Machine-learning estimates, not calculations

Ti₂AlC(0001) covered by ScRh₃(100) by ML-predicted r2SCAN+rVV10 → interface separation energy 5.96 J/m²
YNi₂(100) covered by Na(110) by ML-predicted r2SCAN+rVV10 → interface separation energy 1.2 J/m²